Properties predicted by machine learning for known or invented materials (not calculations):

| compound | space group | theory | remark | result |
|---|---|---|---|---|
| P31c Ge3N4(10-10) on Fdd2 TiP2S6(100) | - | ML-r²SCAN+rVV10 | this method failed a lab check | separation work 0.9 J/m² |
| SrAs | Immm | ML-DFT-r2SCAN | - | high-frequency dielectric constant ε<sub>∞</sub> 7.2 |